# Values estimated by a neural network

[ML-r²SCAN] Ho7Y2B7O24 [I2_12_12_1]: average electron effective mass = 0.92 m_0
[ML-r²SCAN] BiRe2LaCa2O12 [P-42_1m]: average electron effective mass = 2.64 m_0
[ML-r²SCAN+rVV10] Ag2YLaS4 [Pm]: average electron effective mass = 0.67 m_0
[ML-r²SCAN+rVV10] PbTl3Cl5 [P-1]: average electron effective mass = 0.72 m_0
[ML-r²SCAN+rVV10, without spin-orbit coupling, over all directions] W4BiNi3AlS14 [Pna2_1]: average electron effective mass = 3.1 m_0
[ML-r²SCAN+rVV10] CeCsS2 [R-3m]: average electron effective mass = 0.92 m_0
[ML-r²SCAN] BaTa8WO24 [P-1]: average electron effective mass = 1.30 m_0
[ML-r²SCAN+rVV10] TlSbCl6 [C2/c]: average electron effective mass = 1.70 m_0